Surrogate-model predictions

YGe3(001) covered by WN(0001) / estimated r2SCAN+rVV10 / work of separation 3.92 J/m²
R-3m PdCoO2(0001) on Cmcm TiSi2(010) / estimated r2SCAN+rVV10 / work of separation 5.28 J/m²
P42/mnm MgF2(101) on I-4 InPS4(100) / estimated r2SCAN+rVV10 / work of separation 0.22 J/m²
ScRh3(110) covered by Zr3Te(110) / estimated r2SCAN+rVV10 / work of separation 5.53 J/m²
MgAg(100) covered by Ru(10-10) / estimated r2SCAN+rVV10 / work of separation 3.07 J/m²
Zn(0001) on top of Co2Si-type Ni2Si(210) / estimated r2SCAN+rVV10 (remark: this method has passed no lab check, and failed one on pairs that react) / work of separation 2.27 J/m²
BaSe3(100) covered by Ta2Si(112) / estimated r2SCAN+rVV10 (remark: this method failed a lab check: work of separation) / work of separation 2.54 J/m²
Nb(110) covered by Mo5Si3(110) / estimated r2SCAN+rVV10 / work of separation 4.41 J/m²
Pm-3m ThRh3(110) on Fm-3m Na2Se(111) / estimated r2SCAN+rVV10 (remark: this method failed a lab check: work of separation) / work of separation 1.21 J/m²
Ca2Ta2O7(100) covered by Ni(100) / estimated r2SCAN+rVV10 (remark: this method failed a lab check: work of separation) / work of separation 1.11 J/m²
Al(111) covered by LaSn3(111) / estimated r2SCAN+rVV10 / work of separation 1.36 J/m²
P6/mmm LaZn5(0001) on I4/mmm In(001) / estimated r2SCAN+rVV10 / work of separation 1.83 J/m²